Machine-learning estimates, not calculations

With surrogate HSE06, we obtain for diffusion of interstitial tin in cuprite cuprous oxide [Pn-3m, no. 224] (charge state +2) a migration barrier of 0.7 eV.

With ML-predicted r2SCAN, we obtain for diffusion of interstitial phosphorus in bulk 2H-tungsten disulfide [P6_3/mmc, no. 194] (charge state -1) a migration barrier of 1.01 eV.

With ML-predicted r2SCAN, we obtain for V_N-mediated Li_N diffusion in titanium nitride a migration barrier of 3.32 eV.

With ML-predicted r2SCAN, we obtain for diffusion of interstitial carbon in rutile tin dioxide [P4_2/mnm, no. 136] (charge state 0) a migration barrier of 1.69 eV.

With estimated r2SCAN, we obtain for V_O-mediated Se_O diffusion in zircon-type hafnium silicate [I4_1/amd, no. 141] (charge state +2) a migration barrier of 2.83 eV.

Calculations on diffusion of interstitial tantalum in garnet YAG [Ia-3d, no. 230] (charge state +3) with surrogate r2SCAN yield a migration barrier of 1.35 eV.

With estimated r2SCAN, we obtain for Ba migration by the vacancy mechanism in SiC [P63mc] (4H, on Si's site, paired with a vacancy of Si, charge -2) a migration barrier of 4.04 eV.

Calculations on V_Co-mediated N_Co diffusion in hcp cobalt [P6_3/mmc, no. 194] with estimated r2SCAN yield a migration barrier of 0.99 eV.

Calculations on diffusion of interstitial fluorine in θ-alumina [C2/m, no. 12] (charge state +1) with ML-r2SCAN yield a migration barrier of 1.29 eV.

With ML-predicted r2SCAN, we obtain for V_O-mediated As_O diffusion in monoclinic hafnium oxide [P2_1/c, no. 14] (charge state -1) a migration barrier of 3.25 eV.

With ML-predicted r2SCAN, we obtain for F migration by the vacancy mechanism in GaAs [F-43m] (zinc-blende, on As's site, paired with a vacancy of As, charge +3) a migration barrier of 2.22 eV.

With estimated HSE06, we obtain for diffusion of interstitial gallium in zircon-type ZrSiO4 [I4_1/amd, no. 141] (charge state +3) a migration barrier of 0.37 eV.

With ML-estimated r2SCAN, we obtain for diffusion of interstitial molybdenum in bixbyite indium oxide [Ia-3, no. 206] (charge state +2) a migration barrier of 1.65 eV.

Calculations on W migration by the interstitial mechanism in LaAlO3 [R-3c] (rhombohedral, charge +3) with ML-r2SCAN yield a migration barrier of 2.13 eV.

With ML-predicted r2SCAN, we obtain for Ge migration by the interstitial mechanism in CdTe [F-43m] (zinc-blende, charge +4) a migration barrier of 1.21 eV.

With ML-HSE06, we obtain for Zr migration by the interstitial mechanism in ZnSe [F-43m] (zinc-blende, charge +2) a migration barrier of 1.39 eV.